# ML estimates for known or invented materials

Q: What does ML-PBEsol give for GdMn₃Ni₂₁Ta (space group P3m1)?
A: The electrical resistivity at 300 K is 29 μΩ cm.

Q: What does ML-r2SCAN+rVV10 give for Cl₅Cs₂FOs (space group I4mm)?
A: The average electron effective mass is 29 mₑ.

Task: estimate the ML-PBEsol result for Hf6O2N3 (space group P-31m).
Answer: formation enthalpy -1.9 eV per atom

Q: What does ML-r2SCAN give for a solid solution of hydrogen in molybdenum at a temperature of 800 K?
A: The grain boundary segregation free energy is -0.8 eV.

Task: estimate the ML-r2SCAN result for a Ba₃Ir₂O₉Ti(112̄0) slab (space group P6₃/mmc).
Answer: surface energy 1.2 J m⁻²

Task: estimate the ML-r2SCAN result for Cu₉Ni₂Pd (space group P4/mmm).
Answer: predicted band-gap energy 0.0 eV

Task: estimate the ML-r2SCAN+rVV10 result for BiS₄Sc₆ (space group P1̄).
Answer: shear modulus 42 GPa

Q: What does ML-r2SCAN give for AlAuIn (space group F4̄3m)?
A: The predicted band-gap energy is 0.0 eV.

Task: estimate the ML-r2SCAN+rVV10 result for ZrTeSe₄ in bilayer form (remark: this method failed a lab check).
Answer: ideal work of separation 0.27 J m⁻²

Task: estimate the ML-r2SCAN result for a ScIr₂/AlGaN₂(101̄0) Schottky contact.
Answer: interfacial energy γ 1.0 J m⁻²

Q: What does ML-r2SCAN with HSE06 band edges give for a N atom occupying an O lattice site in barium germanate (space group P2₁2₁2₁) (Δμ at the growth limit of lowest defect ΔHf) (remark: further charges may be stable)?
A: The E_form (EF at midgap) is 2.5 eV.

Q: What does ML-r2SCAN+U+rVV10 give for BrITi (space group Pmn2₁)?
A: The hole effective mass mp* is 9 mₑ.

Task: estimate the ML-HSE06+SOC result for the InP–AlAsSb (Sb fraction 0.4375) heterointerface grown on In₀.₇₅Al₀.₂₅As(110) (remark: this method failed a lab check).
Answer: barrier height for holes going from InP to AlAs₀.₅₆₂₅Sb₀.₄₃₇₅ -0.4 eV

Q: What does ML-r2SCAN+rVV10 with HSE06 band edges give for a film of tetragonal AgIn₅Se₈(001) on cubic Ca₃PN(110)?
A: The barrier height for holes going from AgIn₅Se₈ to Ca₃PN is -1.4 eV.

Task: estimate the ML-r2SCAN+rVV10 result for a HfP₂Ti₂Zr(103) slab (space group I4mm).
Answer: work function Φ 3.9 eV

Q: What does ML-r2SCAN+rVV10 with HSE06 band edges give for a film of cubic TmN(100) on tetragonal TeO₂(101) (remark: 4f levels left out)?
A: The barrier height for holes going from TmN to TeO₂ is 2.2 eV.